Values estimated by a neural network for materials that may not exist (not first-principles results)

We ran ML-r2SCAN on BaRh2Ga3(110) (#63) and found that its surface energy is 1.01 J/m2.